ML-r2SCAN+U gives cesium manganese chromium oxide (CsMnCr₂O₈) (space group P1̄, no. 2) an electron effective mass m* of 10.4 m_e.
ML-r2SCAN+rVV10 gives thallium niobium sulfide (Tl₃NbS₄) (space group I4̄3m, no. 217) an electron effective mass m* of 1.35 m_e.